Estimated by a model fitted to DFT

| compound | symmetry | system | functional | remark | result |
|---|---|---|---|---|---|
| monoclinic Ga2O3 | - | In on Ga's site next to Li on Ga's site | ML-HSE06 | shallow levels aren't counted | charge transition level (-1/-2) below the conduction band minimum 2.55 eV |
| monoclinic HfO2 | P21/c | Hf vacancy adjacent to interstitial Mn | ML-HSE06 | shallow levels aren't counted | charge transition level (-3/-4) below the conduction band minimum 0.57 eV |